Estimates for ideal, clean interfaces

## cubic Si(110)/cubic PbTiO3(110) junction
ML-r2SCAN+rVV10 results
work of separation: 2.12 J/m²

## cubic SrTl(111)/cubic SiC2N4(100) junction
ML-r2SCAN+rVV10 results
remark: this method failed a lab check: work of separation
work of separation: 1.88 J/m²

## cubic NbO(110)/tetragonal BaCu2O2(001) junction
ML-r2SCAN+rVV10 results
remark: this method failed a lab check: work of separation
work of separation: 1.63 J/m²

## CoAl(110)/Ti-terminated Ti5Si3(10−11) interface
ML-r2SCAN+rVV10 results
remark: this method has passed no lab check, and failed one on pairs that react
work of separation: 3.53 J/m²

## orthorhombic BaPd(010)/orthorhombic NiGe(101) junction
ML-r2SCAN+rVV10 results
work of separation: 1.67 J/m²

## hexagonal Co(10-11)/TiSi2(010) (Fddd) junction
ML-r2SCAN+rVV10 results
work of separation: 3.93 J/m²

## cubic BaO(100)/tetragonal HgCdTe2(100) [zincblende (110)] junction
ML-r2SCAN+rVV10 results
work of separation: 0.5 J/m²

## D03-ordered Fe3Al(110)/tetragonal Pt2Si(112) junction
ML-r2SCAN+rVV10 results
work of separation: 4.22 J/m²

## sulvanite-type Cu3TaTe4(110)/cubic TiCoSb(100) junction
ML-r2SCAN+rVV10 results
work of separation: 1.15 J/m²

## TiSi2(010) (Cmcm)/InSe(0001) (P-6m2) junction
ML-r2SCAN+rVV10 results
remark: this method failed a lab check: work of separation
work of separation: 1.05 J/m²

## cubic TiC(100)/stannite-type Cu2CdSnTe4(101) junction
ML-r2SCAN+rVV10 results
remark: this method failed a lab check: work of separation
work of separation: 0.91 J/m²

## B32 LiGa(100)/cubic LiBr(100) junction
ML-r2SCAN+rVV10 results
remark: this method failed a lab check: work of separation
work of separation: 0.27 J/m²

## C2/m Nb2Se(100) on P-3m1 Ti2O(01-11)
ML-r2SCAN+rVV10 results
work of separation: 2.41 J/m²

## Pm-3m NbO(100) on Fd-3m YPt2(100)
ML-r2SCAN+rVV10 results
work of separation: 3.45 J/m²

## I4/m Nb5Se4(110) on P41212 Ti5Si4(001)
ML-r2SCAN+rVV10 results
work of separation: 2.5 J/m²

## hexagonal Cr2AlC(0001)/orthorhombic FeP2(010) junction
ML-r2SCAN+rVV10 results
remark: this method failed a lab check: work of separation
work of separation: 4.86 J/m²

## TiSi2(010) (Cmcm)/tetragonal Ti3Ge(110) junction
ML-r2SCAN+rVV10 results
work of separation: 4.04 J/m²

## orthorhombic ScGe(001)/MAX-phase Zr2InN(0001) junction
ML-r2SCAN+rVV10 results
work of separation: 2.82 J/m²

## P4/mbm Ta3B2(111) on P42/mnm GeO2(101)
ML-r2SCAN+rVV10 results
remark: this method failed a lab check: work of separation
work of separation: 4.26 J/m²

## Cmcm YGe(010) on P213 PtAl(110)
ML-r2SCAN+rVV10 results
work of separation: 2.95 J/m²

## cubic KCl(100)/B1 LiH(100) junction
ML-r2SCAN+rVV10 results
work of separation: 0.18 J/m²

## trigonal Sb2Te(0001)/cubic GaP(110) junction
ML-r2SCAN+rVV10 results
remark: this method failed a lab check: work of separation
work of separation: 0.39 J/m²

## P21/c Pd7Se2(001) on I4/mmm NbGa3(112)
ML-r2SCAN+rVV10 results
work of separation: 2.93 J/m²

## F-43m InP(110) on I4/mcm KInTe2(110)
ML-r2SCAN+rVV10 results
work of separation: 0.85 J/m²

## tetragonal NbP(101)/α-Ge3N4(10-10) junction
ML-r2SCAN+rVV10 results
remark: this method failed a lab check: work of separation
work of separation: 2.09 J/m²

## I4/mmm TiAl3(112) on P63/mmc Co(0001)
ML-r2SCAN+rVV10 results
work of separation: 4.01 J/m²

## Ce(001) on TaN-ended TaN(0001) (ε-TaN structure)
ML-r2SCAN+rVV10 results
remark: this method has passed no lab check, and failed one on pairs that react
work of separation: 4.04 J/m²

## L12-ordered CuAu3(110)/hexagonal Be(0001) junction
ML-r2SCAN+rVV10 results
work of separation: 2.8 J/m²

## body-centered cubic Ta(110)/NaCl-type TbAs(100) junction
ML-r2SCAN+rVV10 results
work of separation: 2.6 J/m²

## tetragonal NbP(101)/zircon-type HfSiO4(100) junction
ML-r2SCAN+rVV10 results
remark: this method failed a lab check: work of separation
work of separation: 1.42 J/m²

## hexagonal MoP(10-10)/rhombohedral RbLaO2(0001) junction
ML-r2SCAN+rVV10 results
remark: this method failed a lab check: work of separation
work of separation: 0.66 J/m²

## orthorhombic IrSi(011)/rhombohedral Bi2Se3(0001) junction
ML-r2SCAN+rVV10 results
remark: this method failed a lab check: work of separation
work of separation: 0.64 J/m²